Estimated by a model fitted to DFT

film of α-V₂C(110) on trigonal Ti₂O(011̄1) by ML-estimated r²SCAN+rVV10 -> work of separation 3.62 J/m2